Estimates for ideal, clean interfaces

Pm3̄m SrHg (100) grown on Fm3̄m NaCl (100) by surrogate r2SCAN+rVV10 (remark: this method failed a lab check: work of separation) => work of separation 0.5 J/m²
Pm3̄m TaIr₃ (100) grown on Ia3̄ Pr₂O₃ (100) by surrogate r2SCAN+rVV10 (remark: this method failed a lab check: work of separation) => work of separation 2.2 J/m²
Pnma Co₂Si (101) grown on R3̄m Sb (0001) by surrogate r2SCAN+rVV10 => work of separation 2.1 J/m²
Fm3̄m Na₂S (111) grown on R3̄ Te₄O₉ (0001) by surrogate r2SCAN+rVV10 => work of separation 0.7 J/m²